# Learned estimates of DFT results for known or invented materials (not calculations)

ML-PBEsol with spin–orbit coupling run on Hf₂IrSb₃ (#119) finished: bulk resistivity at room temperature = 52 μΩ cm
ML-r²SCAN run on Mn₂Pd₃S₆ (#107) finished: bulk elastic modulus = 48.2 GPa